According to ML-hybrid DFT (HSE06), a Rb monovacancy in RbSb(NbO$_4$)$_2$ [No. 147] (remark: further charges may be stable) has a transition level above valence band (0/-1) of 0.76 eV.